Machine-learning estimates, not calculations

cubic YbHg (110) on top of trigonal ZrTe2 (0001)
functional: estimated r2SCAN+rVV10
separation work: 1.21 J m⁻²

MAX-phase Ti2GaN (0001) on top of rhombohedral KErTe2 (10-14)
functional: estimated r2SCAN+rVV10
remark: this method failed a lab check: work of separation
separation work: 1.64 J m⁻²